melt-quenched amorphous Si$_{0.74}$H$_{0.2}$N$_{0.06}$ (mass density 2.285 g cm⁻³) by ML-r2SCAN+rVV10 (remark: a learned potential made the glass) → formation energy 0.1 eV per atom
melt-quenched amorphous Ge$_{22}$Se$_{12}$Te$_{52}$Zr$_{14}$ by ML-r2SCAN+rVV10 (remark: a learned potential made the glass) → formation energy -0.2 eV per atom